Approximate values from a learned model for materials that may not exist (not calculations):

Formula	Symmetry	Method	Formation energy [eV per atom]
Fe₄Ta₇ScB₆	Pmmm	ML-r²SCAN	-0.53